The numbers that follow are not calculations or measurements: all are machine-learned estimates of what the specified method would give. Some random noise has been added.

For the H-on-As substitution immediately neighbouring an interstitial Ta atom in In0.5Ga0.5As, with In and Ga in alternate (001) planes (the real alloy is mostly random), the pair binding energy (neutral charge states, negative if unbound) expected from ML-HSE06 is 1.82 eV.
At the ML-r2SCAN+rVV10 level, the work of separation (relaxed, with the impurity staying on whichever surface gives the lower energy) for In(101) on VSi-ended V3Si(001) (A15 structure) with Zr impurities at 4.6e14 cm⁻² where the two meet (remark: this method has passed no lab check, and failed one on pairs that react) is about 2.6 J/m2.
The short answer is that the ML-HSE06 pairwise binding energy for the nearest-neighbour configuration of Zr at a site normally held by Si and a single Li interstitial in silicon (remark: all defects neutral) is 0.9 eV.
The ML-r2SCAN+rVV10 number for the relaxed work of adhesion of Cu(111) in contact with Nb-ended aluminium diboride-type NbB2(0001) across an interface containing 1.2e15 atoms/cm² of Cl (remark: this method has passed no lab check, and failed one on pairs that react) is 0.5 J/m2.
The ML-r2SCAN functional places the relaxed adhesion energy (work per area to split the interface, minimized over which surface keeps the impurity) for a film of Pd(111) on ZrO2(111) (baddeleyite structure) with O at 4.0 atoms per nm² at the interface (remark: not checked against measurements) at 0.8 J/m².
In the ML-HSE06 description of the Co_i defect and S substituting for Ge side by side in germanium, the binding energy (cost of moving the two defects far apart, all species neutral) is about 1.6 eV.
Note on interstitial Pd bound to the dopant-decorated vacancy N4V in germanium: neutral-interstitial binding energy with ML-HSE06 is about 0.72 eV.
For a single Ru interstitial at the interface that Ge(001) forms with SrSi (remark: an idealized interface), ML-r2SCAN gives the segregation energy (minimum dopant energy over interface sites minus its energy within the semiconductor) as -1.9 eV.
Modelling the Pd(001)/rutile-type RuO2(101) boundary decorated with C at an areal density of 2.7 nm^-2 (remark: not checked against measurements) with ML-r2SCAN, one finds that the relaxed separation work is 1.41 J/m².
Result for the Co(0001)/fluorite-type CeO2(111) boundary decorated with B at 0.57 monolayer coverage (remark: not checked against measurements), ML-r2SCAN level, relaxed work of separation: about 2.3 J/m2.
This section concerns the Zr interstitial bound to a dopant-vacancy complex of composition BiV in Ge, whose capture energy (drop in energy on adding one neutral interstitial to the neutral cluster) in ML-HSE06 is 2.3 eV.
The ML-HSE06 value of the neutral complex binding energy for a defect pair in SiGe with an interstitial Pd atom next to Zr at a site normally held by Si is 1.64 eV.
In this work, the neutral complex binding energy for substitutional P on the O site and La occupying one Ti site in adjacent positions in the rutile TiO2 lattice at the ML-HSE06 level is 2.4 eV.
Note on SiGe, ordered as zinc blende (the real alloy is random) containing a single Mg atom replacing Si and one Ca atom in place of a host Si atom as nearest neighbours: complex binding energy (sum of the two neutral formation energies minus that of the neutral pair) with ML-HSE06 is 0.9 eV.
Note on La(111) deposited over Ti at 12.8 atoms per nm² on VB(101) (CrB structure) (remark: this method has passed no lab check, and failed one on pairs that react): relaxed adhesion energy (work per area to split the interface, minimized over which surface keeps the impurity) with ML-r2SCAN+rVV10 is 2.5 J/m2.
Result for Re occupying one Hf site in the first coordination shell of a single Cd atom replacing Hf in HfZrO4 (Pc), ML-HSE06 level, pair dissociation energy (energy needed to split the neutral pair into isolated neutral defects): 1.8 eV.
Property: neutral-state binding energy; system: the first-neighbour pair formed by the Au interstitial and substitutional Sc on the Si site in Si2N2O; ML-HSE06 value: 1.7 eV.
